{"compound": "BaTi4Ni3Ir4", "space_group": "Cmcm", "method": "ML-DFT-r2SCAN", "Drude plasma frequency [eV]": 2.55}